crystal & symmetry & theory & result \\
\hline
PdLi3KSeO3 & Pbcm & ML-r2SCAN & effective mass (holes) 1.74 m₀ \\
Ag3SO4 & P-3m1 & ML-r2SCAN & effective mass (holes) 1.41 m₀ \\
Rb3NbTe3Se & R3m & ML-r²SCAN+rVV10 & effective mass (holes) 1.06 m₀ \\
In2BeTe4 & I-4 & ML-HSE06 with spin-orbit coupling where it matters, averaged at 300 K, over all directions & ⟨m_h*⟩ (HSE06) 0.44 m₀ \\
Sr2NpUTl5S9 & C2/m & ML-r²SCAN+rVV10 & effective mass (holes) 2.16 m₀ \\
NaLiPbCl4 & Imma & ML-r²SCAN+rVV10 & effective mass (holes) 1.57 m₀ \\
DyNiPtO4 & C2 & ML-r²SCAN+U & effective mass (holes) 3.7 m₀ \\
LiPaSb2O6 & I4/mcm & ML-r²SCAN+rVV10 & effective mass (holes) 1.44 m₀ \\
PuAgNp2O2Te2 & P-4m2 & ML-r2SCAN & effective mass (holes) 4.8 m₀ \\
Sn3Ba2O8 & R-3m & ML-r2SCAN & effective mass (holes) 2.83 m₀ \\
AcY2K3S6 & C2/m & ML-r²SCAN+rVV10 & effective mass (holes) 1.24 m₀ \\
HfInCuSe4 & I-4 & ML-r2SCAN & effective mass (holes) 1.75 m₀ \\
Ca5MgSiAg2Se5S4 & C2 & ML-r²SCAN+rVV10 & effective mass (holes) 0.96 m₀ \\
NiSeO2 & C2 & ML-r²SCAN+U+rVV10 & effective mass (holes) 1.99 m₀ \\
CrKRbO3 & P-1 & ML-r²SCAN+U & effective mass (holes) 10.5 m₀ \\
TlRb3Fr2Cl6 & C2/m & ML-r²SCAN+rVV10 & effective mass (holes) 6.5 m₀ \\
Pt3MnO8 & R-3m & ML-r²SCAN+rVV10 & effective mass (holes) 4.5 m₀ \\
Sb2MnPbS4 & I-42m & ML-r2SCAN & effective mass (holes) 0.86 m₀ \\
TaYMg2O6 & Fm-3m & ML-r2SCAN & effective mass (holes) 1.56 m₀ \\
Mg4CoO5 & P-1 & ML-r²SCAN+U & effective mass (holes) 8.0 m₀ \\
C11H17NO4 & Cc & ML-r²SCAN+rVV10 & effective mass (holes) 12.3 m₀ \\
CuSO4 & P21/m & ML-r²SCAN+rVV10 & effective mass (holes) 5.2 m₀ \\
IrZnBaO5 & C2/c & ML-r2SCAN & effective mass (holes) 3.01 m₀ \\
HBr & Cmc21 & ML-r²SCAN+rVV10 & effective mass (holes) 1.65 m₀ \\